crystal & symmetry & method & highest plasma frequency [eV] \\
\hline
ScFePt & Imma & ML-r2SCAN & 3.92 \\